Rough figures, taken from calculations and perturbed at random.

The electron barrier from WSe2 into Mo0.5W0.5S2 for monolayer Mo0.5W0.5S2 stacked on monolayer WSe2, according to approximate r2SCAN+rVV10 with HSE06 band edges, is about -0.46 eV.
Approximate r2SCAN meta-GGA puts the diffusion activation energy Q for diffusion of Ru-site Ti via Ru vacancies in hcp Ru at about 5.28 eV.
Note that the approximate HSE06 with spin–orbit coupling segregation energy relative to the bulk for a-Ti0.33(Si,Ge)0.67/Si0.5Ge0.5 contact sample #4 with Si-site B (plane 1, site #2, neighbors 2 × Ti, 2 × Ge, 2 × Si) is about -0.8 eV.
Next is the interface of In0.4375Al0.5625As0.9375P0.0625 with InGaP (In fraction 0.375) grown on GaP0.5625Sb0.4375(001), where approximate HSE06 with spin–orbit coupling puts the electron barrier from In0.4375Al0.5625As0.9375P0.0625 into In0.375Ga0.625P at about 0.06 eV.
For the Os/3C-SiC(001) interface (remark: this method failed its lab check), we find the approximate r2SCAN with HSE06 band edges EF − Ev at the interface to be about 1.55 eV.
According to approximate r2SCAN+rVV10 with HSE06 band edges, the Ec − EF at the interface for Ru(0001) on SiO2(001) (α-cristobalite structure) equals 3.38 eV.
Note on Sb for Si in plane 2 (site 4, with 3 Ti and 2 Si as neighbours) at a contact of amorphous Ti0.50Si0.50 on Si, sample 11: segregation energy relative to the bulk with approximate HSE06 with spin–orbit coupling is about -1.58 eV.
In the case of the interface of InAsP (P fraction 0.5625) with InAsP (P fraction 0.9375) grown on InP(001), the hole barrier from InAs0.4375P0.5625 into InAs0.0625P0.9375 from approximate HSE06 with spin–orbit coupling is about 0.13 eV.
For reference, the approximate r2SCAN meta-GGA Eb (> 0 is attractive) for Ge(Al)× + V(O)× -> (Ge(Al)-V(O))× for the Ge(Al)–V(O) center in α-Al2O3 (R-3c, no. 167) (remark: Ge_Al–v_O can rearrange into a lower defect) is 2.37 eV.
With exchange and correlation described by approximate r2SCAN meta-GGA, the free energy of grain boundary segregation for Se-doped hcp-Co at 600 K is -0.37 eV.
The short answer is that the approximate r2SCAN with HSE06 band edges Ec − EF at the interface for the Lu3Si5/Ga2AsSb(110) interface (remark: this method failed a lab check: a barrier's change between two contacts on one III–V crystal; this method failed a lab check: a barrier's change between two nitrides or other such compounds on Si or Ge) is about -0.16 eV.
Approximate r2SCAN meta-GGA puts the lowest site segregation energy ΔE_seg for W in the Pt matrix (T = 750 K) at -0.34 eV.
Approximate r2SCAN meta-GGA shift in band alignment of In0.5Al0.5As with respect to InP for Bi substituting for As or P at the In0.5Al0.5As/InP(001) interface (0.72 × 10¹⁴ atoms per square centimeter): 0.00 eV.
Evaluating the hole barrier from InAs into AlAs0.4375Sb0.5625 for the interface of InAs with AlAsSb (Sb fraction 0.5625) grown on GaSb(001) with approximate HSE06 with spin–orbit coupling gives about -0.12 eV.
If you need the energy of the highest-lying transition state in which the impurity atom moves for diffusion of Cu-site Nb via Cu vacancies in fcc Cu, approximate r2SCAN meta-GGA gives 0.8 eV.
For the Al(Zr)–Sr(Zr) center in monoclinic ZrO2, we find the approximate r2SCAN meta-GGA lowest energy found relative to the nearest-neighbour configuration for defects 4.56 Å apart in charge state -3 to be 0.67 eV.
Note on the Sn-doped a-Ti0.62Si0.38/Si contact (sample 2, dopant on Si site 10 in the film, coordination 8 Ti + 1 Si): electron Schottky barrier shift ΔφBn with approximate r2SCAN (VASP, relaxed, spin orbit: False) is about 0.06 eV.
